At the ML-r2SCAN level, the (111) surface plane of CoPdH2 in C2/m shows an adsorption energy of NH3 by r2SCAN of -0.94 eV.